# Predictions of a model fitted to DFT for real and hypothetical materials (not simulated directly)

crystal; space group; functional; remark; result
Ag₂TiTe₃; C2/m, #12; ML-r²SCAN; -; Tr(κL)/3 of the isotopically pure material at 300 K (BTE, r2SCAN functional) 0.89 W/m·K
Al₆Ga₂Fe₄RuRh₂; P3̄m1, #164; ML-r²SCAN; -; ΔHf -0.49 eV atom⁻¹
orthorhombic Sb₂S₃(100)/cubic ZnGa₂O₄(100) heterojunction; -; ML-r2SCAN+rVV10 with HSE06 band edges; -; VBO (Sb₂S₃ relative to ZnGa₂O₄) 2.69 eV
Be₁₆Fe₂₄Cu₃Au; P3m1, #156; ML-r²SCAN; -; bulk modulus B 150 GPa
α-Ta(111)/rhombohedral Ba₂BiSbO₆(011̄2) stack; -; ML-r2SCAN+rVV10; this method failed a lab check; work of separation 2.98 J/m2
ErPdSn; Pnma; ML-r²SCAN; -; shear modulus μ 40.0 GPa
amorphous Sb36Bi24Se40; -; ML-r2SCAN+rVV10; a learned potential made the glass; density ρ 6.17 g cm⁻³
cubic HfC(100)/rock-salt KF(100) interface; -; ML-r2SCAN+rVV10 with HSE06 band edges; this method failed a lab check; n-type Schottky barrier height 1.95 eV
Ca₃Mo electrode on ZrO₂; -; ML-r²SCAN; a learned potential made the glass; work of adhesion Wad for rigid separation 3.43 J/m2
Sb(SO4)F3; Cm; ML-r2SCAN+rVV10; -; conduction-band effective mass 0.83 mₑ
BaGeSiO6; P-31c; ML-HSE; -; optical permittivity ε_opt 3.21
Ni₀.₃₅Nb₀.₃₁Mo₀.₁₇P₀.₁₇ metallic glass; -; ML-r²SCAN; a learned potential made the glass; density ρ 8.37 g cm⁻³